Calculated results with some random noise added

We ran approximate HSE06 on the first-neighbour pair formed by an interstitial N atom and Nb on the Hf sublattice in monoclinic HfO2 (P21/c) (remark: Nb_Hf–N_i can rearrange into a lower defect) and found that its distance of the +2/0 level below the conduction band is 3.58 eV. When F at an interstitial site immediately neighbouring a single Mo atom replacing In in cubic In2O3 is calculated with approximate HSE06 (remark: Mo_In–F_i(+2) is lower with its parts further apart; F_i can rearrange into a lower defect), the association energy for Mo_In(+3) + F_i(-1) → Mo_In–F_i(+2) is 0.89 eV. We ran approximate HSE06 on Hf on Al's site next to Zr on Al's site in α-Al2O3 (R-3c) and found that its stabilization energy of the pair in Hf_Al(+1) + Zr_Al(0) → Hf_Al–Zr_Al(+1) is 0.7 eV. We ran approximate HSE06 on a complex of one Sc atom in place of a host Si atom and Mg occupying one Si site at nearest-neighbour separation in 4H-SiC (P63mc) and found that its depth of the +1/0 level below the CBM is 2.8 eV. When a nearest-neighbor pair of S at a N site and Cd in place of one Ga atom in wurtzite GaN is calculated with approximate HSE06, the binding energy when E_F lies at the valence band's top is -0.11 eV. We ran approximate HSE06 on As(Si) diffusing via V(Si) in charge state 0 in Si (Fd-3m) (diamond-cubic, unpaired electrons: 1) and found that its hopping barrier for long-range diffusion (in all three dimensions) is 0.93 eV.